Predictions of a model fitted to DFT for possibly hypothetical materials:

ML-HSE06 gives Ga-site W in GaLuO4 (C2/c, #15) (remark: further charges may be stable) a transition level above valence band (+1/0) of 3.36 eV.

ML-HSE06 predicts that O-site N in MgSi4O9 (P321, #150) (remark: further charges may be stable) has a transition level above valence band (+1/0) of 1.00 eV.

ML-HSE06 gives a vanadium antisite on the Zr site in zirconium vanadate (Pa-3, #205) (remark: further charges may be stable) a transition level above valence band (+1/0) of 1.94 eV.

ML-r2SCAN with HSE06 band edges gives S-site As in SnInCo3S2 (R-3m, #166) (remark: further charges may be stable) a transition level above valence band (+1/0) of 0.17 eV.

ML-r2SCAN with HSE06 band edges predicts that O-site Cl in FeAsO (P21/c, #14) (remark: further charges may be stable) has a transition level above valence band (+1/0) of 0.59 eV.

ML-HSE06 predicts that Al on Be's site in ZnBeSn2N4 (I-4) (remark: further charges may be stable) has a transition level above valence band (+1/0) of 1.83 eV.

ML-r2SCAN with HSE06 band edges predicts that an O vacancy in ScYK2O4 (R-3m, #166) (remark: further charges may be stable) has a transition level above valence band (+1/0) of 4.19 eV.

ML-HSE06 gives N-site S in AlAcN2 (Pmc21, #26) (remark: further charges may be stable) a transition level above valence band (+1/0) of 2.08 eV.

ML-r2SCAN with HSE06 band edges predicts that Sb-site O in Ir3Ta2MgSb3 (Cc, #9) (remark: further charges may be stable) has a transition level above valence band (+1/0) of 0.18 eV.

ML-r2SCAN with HSE06 band edges gives H at an interstitial site in AlSr3N3 (P63/m, #176) (remark: further charges may be stable) a transition level above valence band (+1/0) of 1.53 eV.

ML-r2SCAN with HSE06 band edges gives Cd-site In in cadmium cyanamide (R-3m, #166) (remark: further charges may be stable) a transition level above valence band (+1/0) of 2.71 eV.

ML-HSE06 gives Ta-site W in Ta2Ca4O9 (P21/c, #14) (remark: further charges may be stable) a transition level above valence band (+1/0) of 4.06 eV.